# ML estimates for real and hypothetical materials (not simulated directly)

## Pd2Ge/In2AsP(001) metal-semiconductor junction
ML-r²SCAN with HSE06 band edges results
remark: this method failed a lab check
Schottky barrier height for electrons: 0.03 eV

## O12Rb2UV2W [Pmc2_1], temperature: 300
ML-DFT-r2SCAN results
average lattice thermal conductivity κ_L at 300 K without isotope scattering (Boltzmann transport equation, r2SCAN): 0.76 W m-1 K-1

## Cr4In2PdS8 [P21/m], interstitial S
ML-DFT-HSE06 results
remark: further charges may be stable
trap level E_t − E_v (-/0): 0.94 eV

## Ac6H12MnN8O4 [P-1]
ML-DFT-HSE06 results
optical dielectric constant: 4.09

## Ca3Ge5(10-10) surface [P-62m]
ML-DFT-r2SCAN results
surface energy: 0.68 J/m^2

## Cd8HfP32Si16Zn7 [I-4]
ML-DFT-r2SCAN results
bulk modulus: 86 GPa

## As2CaMg2 [P-3m1], strontium replacing calcium, in the growth that favours it most
ML-r²SCAN+rVV10 with HSE06 band edges results
remark: further charges may be stable
defect formation energy E^f for a mid-gap Fermi level: 0.00 eV

## ordered Cu3Ta0.5Nb0.5Te4 [P-4m2]
ML-DFT-HSE06 results
estimated electronic band gap: 1.60 eV

## interface of β-(Al0.75Ga0.25)2O3 with β-Ga2O3, coherently strained to (010)-oriented β-Ga2O3
an ML model of a dielectric-dependent hybrid + SOC results
remark: this method failed a lab check
VBO (β-Al1.5Ga0.5O3 relative to β-Ga2O3): -0.12 eV

## Be2GeS4 [Pmn21], Be on S's site, in the growth that favours it most
ML-r²SCAN+rVV10 with HSE06 band edges results
remark: further charges may be stable
defect formation energy E^f for a mid-gap Fermi level: 3.27 eV

## glassy AsSeS (atomic ratio As:Se:S = 33:54:13)
an ML model of a learned potential results
density: 3.96 g/cc

## film of Ni3S2(10-11) (R32) on MgB4(101) (Pnma)
ML-r²SCAN+rVV10 results
remark: this method failed a lab check
work of interfacial separation: 1.98 J/m^2

## Mg14Zr7Bi7WO45 [R3], Cl on O's site
ML-r²SCAN with HSE06 band edges results
remark: further charges may be stable
trap level E_t − E_v (-/0): 1.28 eV

## NdBi2O4Br [P1]
ML-DFT-r2SCAN results
electron band mass: 0.37 m_0

## Ca(111) on LaAlO3(11−20) (rhombohedral perovskite structure)
ML-r²SCAN+rVV10 with HSE06 band edges results
Schottky barrier height for electrons: 0.75 eV

## La3W4Ga7 [C2/m], (100) surface
ML-r²SCAN+rVV10 results
surface energy: 1.43 J/m^2

## As3Mn2Ti5 [C222]
ML-DFT-r2SCAN results
resistivity ρ at 300 K: 123 μΩ-cm

## InNO4 [F-43m]
ML-DFT-r2SCAN results
shear modulus of elasticity: 7.3 GPa

## AgB3S6 [P2/c]
ML-r²SCAN+rVV10 results
enthalpy of formation: -0.32 eV/atom

## GeMg6Si3SnY3 [P6_3]
ML-DFT-r2SCAN results
estimated electronic band gap: 0.00 eV

## NaI(110) (Fm-3m) on a RbGeI3(110) (Pm-3m) substrate
ML-r²SCAN+rVV10 with HSE06 band edges results
VBO (NaI relative to RbGeI3): -1.57 eV

## a-Si0.6Be0.4O0.97N0.42 in contact with 1L MoS2
ML-r²SCAN with hybrid band edges results
remark: a learned potential made the glass; this method failed a lab check
conduction-edge offset (Si0.6Be0.4O0.97N0.42 relative to MoS2): 2.82 eV

## AlLiMgSe3(001) surface [P2_1], from the bulk band edges
ML-DFT-HSE06 results
ionization potential: 6.96 eV

## TaY4 [I4/m]
ML-DFT-r2SCAN results
estimated electronic band gap: 0.00 eV